Estimates from a network trained on simulations for known or invented materials:

BaTi9Al5ZnGa5 [P4mm] by ML-r2SCAN -> Debye temperature TD 413 K
HoV6Ge6 [P6/mmm] by ML-r2SCAN -> Debye temperature TD 513 K
PrV4Mg8 [I4/mmm] by ML-r2SCAN -> Debye temperature TD 396 K
SrZr3SnSO12 [P21/c] by ML-r2SCAN -> Debye temperature TD 454 K
W10Si [C2/m] by ML-r2SCAN -> Debye temperature TD 378 K
BaIrGe3 (barium iridium germanide) [#65] by ML-r2SCAN -> Debye temperature TD 261 K
Ti-Rh-Ga compound TiRhGa2 [#123] by ML-r2SCAN -> Debye temperature TD 386 K
Nd2Na2SiGe [#139] by ML-r2SCAN -> Debye temperature TD 280 K
Ga5TiC4 (gallium titanium carbide) [#12] by ML-r2SCAN -> Debye temperature TD 511 K
CaCu2O4 (calcium copper oxide) [#88] by ML-r2SCAN -> Debye temperature TD 516 K
La2Ba2Ge2P [#12] by ML-r2SCAN -> Debye temperature TD 190 K
U-Mn compound UMn2 [#63] by ML-r2SCAN -> Debye temperature TD 274 K
SrMgSn2O6 (strontium magnesium tin oxide) [#26] by ML-r2SCAN -> Debye temperature TD 545 K
SrSn3O4 (strontium tin oxide) [#6] by ML-r2SCAN+rVV10 -> Debye temperature TD 242 K
Sr-Ca-Ga compound SrCaGa [#156] by ML-r2SCAN -> Debye temperature TD 201 K
LaTa12Ag2Mo2Pd5 [Immm] by ML-r2SCAN -> Debye temperature TD 274 K
BaLa2Si6 (barium lanthanum silicide) [#12] by ML-r2SCAN -> Debye temperature TD 327 K
HfFe3Se2 [P6/mmm] by ML-r2SCAN -> Debye temperature TD 269 K
Hf-Zr-Rh compound HfZrRh [#107] by ML-r2SCAN -> Debye temperature TD 285 K
Sr3Zn2GaO9 (strontium zinc gallium oxide) [#164] by ML-r2SCAN+U -> Debye temperature TD 477 K
Zr2Pd4GeAu [#164] by ML-r2SCAN -> Debye temperature TD 289 K
Ca2ScB6Sb2O16 [R3] by ML-r2SCAN -> Debye temperature TD 452 K
Nd-Cd-Tl compound NdCdTl [#194] by ML-r2SCAN -> Debye temperature TD 214 K
Ru-Fe-Cu compound Ru2FeCu [#225] by ML-r2SCAN -> Debye temperature TD 421 K